# Approximate values from a learned model for known or invented materials (not first-principles results)

## amorphous Zr43Ti23Ta21Nb13 oxide
ML-DFT-r2SCAN results
remark: a learned potential made the glass
static k value: 23.4

## amorphous Te64Al26Zr10 oxide
ML-DFT-r2SCAN results
remark: a learned potential made the glass
static k value: 15.6

## melt-quenched amorphous (SiO2)0.603(TiO2)0.279(Ta2O5)0.117
ML-DFT-r2SCAN results
remark: a learned potential made the glass
static k value: 8.4

## melt-quenched amorphous (Ta2O5)0.538(SiO2)0.323(TiO2)0.138
ML-DFT-r2SCAN results
remark: a learned potential made the glass
static k value: 14.5

## melt-quenched amorphous Si0.79Ba0.11Mg0.1O0.52N0.85
ML-DFT-r2SCAN results
remark: a learned potential made the glass
static k value: 8.8

## melt-quenched amorphous (Ta2O5)0.778(Lu2O3)0.074(ZrO2)0.148
ML-DFT-r2SCAN results
remark: a learned potential made the glass
static k value: 18.6

## melt-quenched amorphous (Y2O3)0.46(Al2O3)0.3(Ta2O5)0.24
ML-DFT-r2SCAN results
remark: a learned potential made the glass
static k value: 16.5

## melt-quenched amorphous Si0.7Al0.12Ca0.09Sr0.09O1.48N0.18
ML-DFT-r2SCAN results
remark: a learned potential made the glass
static k value: 6.52

## melt-quenched amorphous (HfO2)0.69(MgO)0.294(La2O3)0.015
ML-DFT-r2SCAN results
remark: a learned potential made the glass
static k value: 17.6

## amorphous Hf39Ta24Si21B16 oxide
ML-DFT-r2SCAN results
remark: a learned potential made the glass
static k value: 11.4

## amorphous Ge28P6Se66
ML-DFT-r2SCAN results
remark: a learned potential made the glass
static k value: 8.3

## amorphous Hf60Ba21Al19 oxynitride with 29% N
ML-DFT-r2SCAN results
remark: a learned potential made the glass
static k value: 16.7

## melt-quenched amorphous (Ta2O5)0.6(Na2O)0.27(Li2O)0.13
ML-DFT-r2SCAN results
remark: a learned potential made the glass
static k value: 15.3

## amorphous La57Hf33Sc10 oxide
ML-DFT-r2SCAN results
remark: a learned potential made the glass
static k value: 23.2

## amorphous Mo53Zn25Ti13Ge9 oxide
ML-DFT-r2SCAN results
remark: a learned potential made the glass
static k value: 13.2

## amorphous Zn42As27Se31
ML-DFT-r2SCAN results
remark: a learned potential made the glass
static k value: 13.8